Learned estimates of DFT results for possibly hypothetical materials (not first-principles results):

## SrSn(BO3)2 (R-3)
ML-r2SCAN results
Debye temperature from the first moment of the phonon density of states: 996 K

## Pt6Zn2B (Fm-3m, cubic)
ML-r2SCAN results
Im ε_inter at ħω = 1.25 eV: 32.7